Neural-network predictions

- LiRhSe2 [R-3m]: ML-HSE predicted E_gap 1.37 eV